Crystal; Space group; Functional; Formation energy [eV/atom]
monoclinic Y9Hf6Sc2In2Au27; Cm, #8; ML-r2SCAN; -0.80
Ca6Y5In; Cmmm; ML-r2SCAN; -0.03
tetragonal LiCaZnInTe4; I-4, #82; ML-HSE06; -0.90
orthorhombic NaTl2NbO4; Pmn21, #31; ML-HSE06; -1.74
orthorhombic Ca8LaAu3C9; Pmmm, #47; ML-r2SCAN; -0.33
monoclinic C8H5ClO3; P21/c, #14; ML-r2SCAN+rVV10; -0.31
hexagonal LiSnP; P63mc, #186; ML-r2SCAN; -0.39
Cr2RhPt9; P4/mmm; ML-r2SCAN; -0.23